ML estimates for known or invented materials (not simulated directly).

With ML-DFT-r2SCAN, we obtain for CoGa3 on AlGaSb2(001) an interface energy E$_{int}$ of 0.79 J/m².